These calculated values have been blurred a little, so none is exact.

Our approximate r²SCAN estimate of the ΔE (substituting for Si in bulk Si0.5Ge0.5, relative to the main interface site) for interstitial Cu at the Si0.5Ge0.5/Si(110) interface (1.19×10¹⁴ atoms/cm²) (remark: the alloy is an ordered stand-in) is about 0.22 eV.
Method: approximate r²SCAN; property: ΔE (substituting for In in bulk In0.5Al0.5As, relative to the main interface site); structure: Ge substituting for Al, Ga or In at the In0.5Al0.5As/In0.5Ga0.5As(001) interface (1.44×10¹⁴ atoms/cm²); value: about 0.1 eV.
For the substitutional dopant energy in the sixth silicon atomic layer from the interface, referenced to the primary interface site of a substitutional S impurity (Ge or Si site) at the Si0.75Ge0.25-on-Si(001) interface (1.69×10¹⁴ atoms/cm²) (remark: the alloy is an ordered stand-in), approximate r²SCAN yields 0.0 eV.
Based on approximate HSE, the energy change on moving the impurity from the main interface site to a substitutional site in the first germanium atomic layer for substitutional In on the Ge site at the GaAs/Ge(001) interface (1.55×10¹⁴ atoms/cm²) is estimated at 0.06 eV.
We report the approximate HSE ΔE (substituting for Ga in bulk GaN, relative to the main interface site) for a substitutional Fe impurity (Ga or In site) at the In0.25Ga0.75N/GaN(0001) interface (2.85×10¹⁴ atoms/cm²) (remark: a nearly equal site gives another shift) as 0.1 eV.
The approximate r²SCAN value of the ΔE vs. main interface site (Ge site, Si0.5Ge0.5 atomic layer 1) for Si0.5Ge0.5 on Ge(001) with a substitutional Sn impurity (Ge or Si site) at the interface (1.55×10¹⁴ atoms/cm²) (remark: the alloy is an ordered stand-in) is 0.02 eV.
For the ΔE (substituting for Ga in bulk Al0.25Ga0.75As, relative to the main interface site) of a substitutional Mg impurity (Al or Ga site) at the Al0.25Ga0.75As/GaAs(001) interface (1.56×10¹⁴ atoms/cm²), approximate HSE yields about 0.0 eV.
The ΔE (substituting for As in bulk GaAs, relative to the main interface site) for Bi in place of As at the interface of AlAs on GaAs(001) (1.56×10¹⁴ per cm²), according to approximate HSE, is about 0.01 eV.
In the case of a substitutional Al impurity (Ga or In site) at the In0.25Ga0.75As/GaAs(001) interface (1.56×10¹⁴ atoms/cm²), the site energy for Ga-site substitution in the third atomic plane of GaAs (referenced to the main interfacial site) from approximate r²SCAN is about 0.00 eV.
Approximate r²SCAN puts the ΔE vs. main interface site (Ga site, GaN atomic layer 1) for a substitutional Zn impurity (Ga or In site) at the In0.25Ga0.75N/GaN(0001) interface (2.85×10¹⁴ atoms/cm²) at about 0.03 eV.
Here the E(Ga site, 8th atomic layer of GaSb) − E(main interface site) for Cd in place of Ga at the interface of InAs on GaSb(001) (1.33×10¹⁴ per cm²) is given by approximate r²SCAN as 0.08 eV.
The approximate r²SCAN data give the site energy for Ga-site substitution in the third atomic plane of GaAs (referenced to the main interfacial site) for a substitutional Sc impurity (Ga or In site) at the In0.25Ga0.75As/GaAs(001) interface (1.56×10¹⁴ atoms/cm²) as about 0.23 eV.
We report the approximate HSE energy change on moving the impurity from the main interface site to a substitutional site in the first silicon atomic layer for a substitutional N impurity (Ge or Si site) at the Si0.5Ge0.5-on-Si(110) interface (1.19×10¹⁴ atoms/cm²) (remark: another sort of site lies lower; the alloy is an ordered stand-in) as about 0.0 eV.
For a system consisting of S substituting for N at the Al0.25Ga0.75N/GaN(0001) heterointerface (2.85×10¹⁴ atoms/cm²), the approximate r²SCAN E(N site, 6th atomic layer of GaN) − E(main interface site) is about -0.03 eV.
